Estimated by a model fitted to DFT

Task: estimate the ML-predicted HSE06 result for the Co_i-F_i complex in diamond cubic Si in Fd-3m.
Answer: binding energy (positive if they attract) (between neutral defects) 1.57 eV

Q: What does estimated HSE06 give for the C_Ge-Zn_Ge pair in tetragonal GeO2?
A: The energy gain upon C_Ge(0) + Zn_Ge(-1) → C_Ge–Zn_Ge(-1) is 0.88 eV.

Q: What does estimated HSE06 give for a single Si atom replacing La immediately neighbouring substitutional Cd on the La site in hexagonal La2O3 (remark: shallow levels aren't counted)?
A: The ε(-2/-4) measured down from the conduction band edge is 0.32 eV.

Task: estimate the ML-predicted HSE06 result for a complex of arsenic on the selenium site and a H_i interstitial in zinc-blende ZnSe in F-43m.
Answer: binding energy with pair and constituents neutral 3.05 eV

Task: estimate the surrogate HSE06 result for Sn on B's site next to Ta on B's site in cubic BN (remark: shallow levels aren't counted).
Answer: ε(+3/+2) above the valence band maximum 2.45 eV

Task: estimate the ML-HSE06 result for the H_Si-V_Ge pair in SiGe, ordered as zinc blende (the real alloy is random) (remark: shallow levels aren't counted).
Answer: location of ε(-2/-3) above the valence band edge 0.86 eV

Task: estimate the ML-estimated HSE06 result for a complex of the N vacancy and a Co_i interstitial in alpha-GaN (remark: shallow levels aren't counted).
Answer: transition level above valence band (+2/+1) 1.95 eV

Q: What does ML-estimated r2SCAN give for interstitial O atoms carrying total charge -2 in MoS2 (bulk 2H)?
A: The diffusion barrier is 1.56 eV.